Machine-learning estimates for materials that may not exist.

AlGaAgSe glass (atomic ratio Al:Ga:Ag:Se = 47:22:5:26)
functional: ML-r2SCAN+rVV10
remark: a learned potential made the glass
elastic modulus: 69 GPa

amorphous Si62Ge19P19 oxide
functional: ML-r2SCAN+rVV10
remark: a learned potential made the glass
elastic modulus: 60 GPa

Ga–Mg–O glass (23 at.% Ga, 21.2 at.% Mg and 55.8 at.% O)
functional: ML-r2SCAN+rVV10
remark: a learned potential made the glass
elastic modulus: 117 GPa

amorphous Zn83Zr12N5 oxide
functional: ML-r2SCAN+rVV10
remark: a learned potential made the glass
elastic modulus: 96 GPa

TaCuB glass (atomic ratio Ta:Cu:B = 40:21:39)
functional: ML-DFT (r2SCAN)
remark: a learned potential made the glass; the modulus is about 15% above a fully relaxed glass's
elastic modulus: 227 GPa

amorphous Ru71Mo16N13
functional: ML-DFT (r2SCAN)
remark: a learned potential made the glass; the modulus is about 15% above a fully relaxed glass's
elastic modulus: 182 GPa

amorphous Hf56Ti24Al11Fe9 oxide
functional: ML-r2SCAN+rVV10
remark: a learned potential made the glass
elastic modulus: 139 GPa

Hf–Zr–O–N glass (34.7 at.% Hf, 1.4 at.% Zr, 47.3 at.% O and 16.6 at.% N)
functional: ML-r2SCAN+rVV10
remark: a learned potential made the glass
elastic modulus: 162 GPa

CoNbZrB glass (atomic ratio Co:Nb:Zr:B = 66:18:4:12)
functional: ML-DFT (r2SCAN)
remark: a learned potential made the glass; the modulus is about 15% above a fully relaxed glass's
elastic modulus: 163 GPa

FeCoP glass (atomic ratio Fe:Co:P = 87:6:7)
functional: ML-DFT (r2SCAN)
remark: a learned potential made the glass; the modulus is about 15% above a fully relaxed glass's
elastic modulus: 147 GPa

Si–In–Sr–O glass (22.8 at.% Si, 7.4 at.% In, 6.6 at.% Sr and 63.2 at.% O)
functional: ML-r2SCAN+rVV10
remark: a learned potential made the glass
elastic modulus: 69 GPa

amorphous Al55Si40Y5 oxide
functional: ML-r2SCAN+rVV10
remark: a learned potential made the glass
elastic modulus: 103 GPa